Estimated by a model fitted to DFT

Calculations on V3Ge (100)/Ca2Ge (100) with ML-estimated r2SCAN+rVV10 (remark: this method failed a lab check: work of separation) yield an interface separation energy of 1.8 J/m2.

Calculations on Pnma IrGe(011) on Fd-3m Ge(100) with ML-estimated r2SCAN+rVV10 (remark: this method failed a lab check: work of separation) yield an interface separation energy of 2 J/m2.